Surrogate-model predictions

{"formula": "ZnGaInO4", "sg": "P2/m, monoclinic", "case": "Zn-site Mg paired with Zn-site Sr (MgZn–SrZn), atomically ordered alloy", "xc": "estimated HSE06", "binding energy (positive if they attract) (Mg_Zn(0) + Sr_Zn(+2) → Mg_Zn–Sr_Zn(+2)) [eV]": 0.04}
{"formula": "cubic In2O3", "case": "O-site I paired with a H interstitial defect (I_O–H_i)", "xc": "ML-predicted HSE06", "binding energy (positive if they attract) (between neutral defects) [eV]": -0.24}
{"formula": "monoclinic HfO2", "sg": "P2_1/c, monoclinic", "case": "O-site Br paired with a Hf-site vacancy (BrO–VHf)", "xc": "ML-HSE06", "binding energy (positive if they attract) (between neutral defects) [eV]": 6.84}
{"formula": "wurtzite AlN", "case": "Al-site B paired with a Li interstitial defect (B_Al–Li_i)", "xc": "ML-HSE06", "binding energy (positive if they attract) (Fermi level at the valence band's top) [eV]": 0.01}
{"formula": "α-quartz SiO2", "case": "Si-site Ca paired with O-site F (CaSi–FO)", "xc": "ML-estimated HSE06", "binding energy (positive if they attract) (between neutral defects) [eV]": 6.41}
{"formula": "zinc-blende GaP", "sg": "F-43m", "case": "Se on P's site next to interstitial Cu", "xc": "estimated HSE06", "binding energy (positive if they attract) (Se_P(+1) + Cu_i(-1) → Se_P–Cu_i(0)) [eV]": 0.67}
{"formula": "beta-Ga2O3", "sg": "C2/m", "case": "Mo on Ga's site next to interstitial Li", "xc": "ML-HSE06", "binding energy (positive if they attract) (Mo_Ga(+2) + Li_i(+1) → Mo_Ga–Li_i(+3)) [eV]": -0.71}
{"formula": "wurtzite GaN", "case": "Ga-site Li paired with Ga-site Mo (LiGa–MoGa)", "xc": "ML-estimated HSE06", "binding energy (positive if they attract) (Li_Ga(-2) + Mo_Ga(+1) → Li_Ga–Mo_Ga(-1)) [eV]": 1.21}
{"formula": "anatase TiO2", "sg": "I4_1/amd, tetragonal", "case": "Ti-site Y paired with a vanadium interstitial defect", "xc": "estimated HSE06", "binding energy (positive if they attract) (Y_Ti(0) + vanadium_i(+3) → Y_Ti–vanadium_i(+3)) [eV]": 0.13}
{"formula": "diamond cubic Si", "case": "substitutional Ge atom paired with a Ni interstitial defect (Ge_Si–Ni_i)", "xc": "estimated HSE06", "binding energy (positive if they attract) (Fermi level at mid-gap) [eV]": -0.07}
{"formula": "zinc blende GaAs", "case": "Ga-site vacancy paired with a F interstitial defect (V_Ga–F_i)", "xc": "ML-predicted HSE06", "binding energy (positive if they attract) (v_Ga(0) + F_i(+1) → v_Ga–F_i(+1)) [eV]": 1.27}
{"formula": "corundum (Al2O3)", "case": "Al-site K paired with an O-site vacancy (KAl–VO)", "xc": "surrogate HSE06", "binding energy (positive if they attract) (K_Al(-2) + v_O(0) → K_Al–v_O(-2)) [eV]": 1.29}
{"formula": "4H-SiC", "case": "Si-site Ge paired with C-site Sn (GeSi–SnC)", "xc": "surrogate HSE06", "binding energy (positive if they attract) (Fermi level at mid-gap) [eV]": -0.18}
{"formula": "monoclinic ZrO2", "sg": "P21/c", "case": "Cl on O's site next to W on Zr's site", "xc": "ML-HSE06", "binding energy (positive if they attract) (Cl_O(+1) + W_Zr(0) → Cl_O–W_Zr(+1)) [eV]": 0.34}
{"formula": "ordered Hf0.5Zr0.5O2", "sg": "Pc, monoclinic", "case": "Hf-site Cu paired with Hf-site Sr (CuHf–SrHf), atomically ordered alloy", "xc": "surrogate HSE06", "binding energy (positive if they attract) (Cu_Hf(-1) + Sr_Hf(-1) → Cu_Hf–Sr_Hf(-2)) [eV]": 1.18}
{"formula": "wurtzite ZnO", "sg": "P6_3mc, hexagonal", "case": "Zn-site C paired with a Zn-site vacancy (CZn–VZn)", "xc": "surrogate HSE06", "binding energy (positive if they attract) (between neutral defects) [eV]": 5.43}